Learned estimates of DFT results for possibly hypothetical materials (not first-principles results)

* Na3Ca2OsO6 (C2/m): ML-r2SCAN shifted to the HSE06 gap + spin-orbit coupling energy at which direct absorption first reaches 1 per micrometre 2.86 eV
* Ag8 Al2 Ge1 S10 Zn1 (Pmn2$_1$, No. 31): ML-r2SCAN shifted to the HSE06 gap energy at which direct absorption first reaches 1 per micrometre 2.06 eV
* Cr3 F23 Mn3 O1 Sc3 (Fm$\bar{3}$m, No. 225): ML-r2SCAN+U shifted to the HSE06 gap energy at which direct absorption first reaches 1 per micrometre 3.34 eV
* C7 K16 N14 O2 Zn1 (P2$_1$/m, No. 11): ML-r2SCAN+rVV10 shifted to the HSE06 gap energy at which direct absorption first reaches 1 per micrometre 4.99 eV
* Cl6 S1 Sn4 (Cm, No. 8): ML-r2SCAN+rVV10 shifted to the HSE06 gap energy at which direct absorption first reaches 1 per micrometre 3.05 eV
* H14 La1 N10 O4 (P2$_1$/c, No. 14): ML-r2SCAN+rVV10 shifted to the HSE06 gap energy at which direct absorption first reaches 1 per micrometre 3.65 eV
* C1 F1 Fr1 O3 Pb1 (P$\bar{6}$m2, No. 187): ML-r2SCAN shifted to the HSE06 gap energy at which direct absorption first reaches 1 per micrometre 4.90 eV
* As1 O3 Ta1 (Pnma, No. 62): ML-r2SCAN+U shifted to the HSE06 gap energy at which direct absorption first reaches 1 per micrometre 2.04 eV
* As2 F12 Sr1 (P$\bar{4}$m2, No. 115): ML-r2SCAN+rVV10 shifted to the HSE06 gap energy at which direct absorption first reaches 1 per micrometre 8.52 eV
* F7 K3 Th1 (Cm, No. 8): ML-r2SCAN shifted to the HSE06 gap energy at which direct absorption first reaches 1 per micrometre 8.69 eV
* Bi4O4IBr3 (P4mm): ML-r2SCAN shifted to the HSE06 gap + spin-orbit coupling energy at which direct absorption first reaches 1 per micrometre 2.47 eV
* Cr1 Nd1 O6 Sn1 (P4$_2$nm, No. 102): ML-r2SCAN+U shifted to the HSE06 gap energy at which direct absorption first reaches 1 per micrometre 1.72 eV
* Ag1 Hg1 I2 (P$\bar{1}$, No. 2): ML-r2SCAN+rVV10 shifted to the HSE06 gap energy at which direct absorption first reaches 1 per micrometre 2.71 eV
* Hf2 O8 Se15 Sn15 (Cm, No. 8): ML-r2SCAN+rVV10 shifted to the HSE06 gap energy at which direct absorption first reaches 1 per micrometre 1.53 eV
* Ca2ZnZrS5 (Cmc21): ML-r2SCAN shifted to the HSE06 gap energy at which direct absorption first reaches 1 per micrometre 2.21 eV
* ordered Ba$_{0.5}$Sr$_{0.5}$S (P4/nmm, No. 129): ML-r2SCAN+rVV10 shifted to the HSE06 gap energy at which direct absorption first reaches 1 per micrometre 3.34 eV